Task: estimate the ML-r2SCAN result for tetragonal Ga2Sr4N(101) surface (I4_1/amd, no. 141).
Answer: workfunction 2.36 eV

Q: What does ML-r2SCAN give for a-Ni69La6B12N13 (at.%) (remark: a learned potential made the glass)?
A: The formation energy is -0.14 eV/atom.

Q: What does ML-r2SCAN+rVV10 give for a hexagonal Ru7B3 (0001)/cubic HfN (100) junction (remark: this method failed a lab check)?
A: The W_sep is 4.10 J/m^2.

Q: What does ML-r2SCAN+rVV10 give for Zr3N2 (Immm)?
A: The ΔHf is -1.65 eV/atom.

Q: What does ML-PBEsol give for trigonal TiHfSi4 (P-3m1, no. 164)?
A: The resistivity ρ at 300 K is 16.0 μΩ cm.

Task: estimate the ML-r2SCAN result for a neutral Sb vacancy in Ti12In3SbS2 (R3m) (Sb-rich).
Answer: E_form 4.00 eV

Task: estimate the ML-r2SCAN result for amorphous 34Ta$_2$O$_5$-24Ga$_2$O$_3$-22Al$_2$O$_3$-20Y$_2$O$_3$ (mol%) (remark: a learned potential made the glass).
Answer: formation energy -3.02 eV/atom

Q: What does an ML model of a dielectric-dependent hybrid + spin-orbit coupling give for SrTiO3/Ba0.5Sr0.5TiO3 on CaTiO3(001) (remark: this method failed a lab check)?
A: The valence band offset ΔEv (positive if lower in Ba0.5Sr0.5TiO3) is -0.11 eV.

Q: What does ML-r2SCAN give for an isolated Fe impurity in bcc Ni?
A: The enthalpy of solution from the pure element is -0.24 eV.

Task: estimate the ML-r2SCAN result for orthorhombic AlYCaGeO6 (Ibca, no. 73).
Answer: electron effective mass 0.47 mₑ

Task: estimate the ML-r2SCAN+rVV10 result for tetragonal Pd2MnSc(100) surface (P4/mmm, no. 123).
Answer: specific surface energy 1.82 J/m^2

Task: estimate the ML-r2SCAN+U result for tetragonal WInBa2O6 (I4/mmm, no. 139).
Answer: electron effective mass 2.63 mₑ